bilayer SrCl2(H2Ge)2 by ML-r2SCAN+rVV10 (remark: this method failed a lab check) => separation work 0.29 J m-2
bilayer NbO2Br2 by ML-r2SCAN+rVV10 (remark: this method failed a lab check) => separation work 0.23 J m-2
bilayer GaGeSe by ML-r2SCAN+rVV10 (remark: this method failed a lab check) => separation work 0.25 J m-2
TaPtTe5 (2L) by ML-r2SCAN+rVV10 (remark: this method failed a lab check) => separation work 0.35 J m-2
CdInGaSe4 (2L) by ML-r2SCAN+rVV10 (remark: this method failed a lab check) => separation work 0.27 J m-2
NbOsSe4 (2L) by ML-r2SCAN+rVV10 (remark: this method failed a lab check) => separation work 0.37 J m-2
Nb2CS2 (2L) by ML-r2SCAN+rVV10 (remark: this method failed a lab check) => separation work 0.38 J m-2
bilayer FeSBr by ML-r2SCAN+rVV10 (remark: this method failed a lab check) => separation work 0.24 J m-2
bilayer PbSb2S4 by ML-r2SCAN+rVV10 (remark: this method failed a lab check) => separation work 0.29 J m-2
bilayer LuS3 by ML-r2SCAN+rVV10 (remark: this method failed a lab check) => separation work 0.35 J m-2
PtSe (2L) by ML-r2SCAN+rVV10 (remark: this method failed a lab check) => separation work 0.58 J m-2
FeOBr (2L) by ML-r2SCAN+rVV10 (remark: this method failed a lab check) => separation work 0.23 J m-2
TaRhO4 (2L) by ML-r2SCAN+rVV10 (remark: this method failed a lab check) => separation work 0.44 J m-2
bilayer BaPSe3 by ML-r2SCAN+rVV10 (remark: this method failed a lab check) => separation work 0.25 J m-2
bilayer ZnBr2 by ML-r2SCAN+rVV10 (remark: this method failed a lab check) => separation work 0.19 J m-2
TaMoTe2 (2L) by ML-r2SCAN+rVV10 (remark: this method failed a lab check) => separation work 0.37 J m-2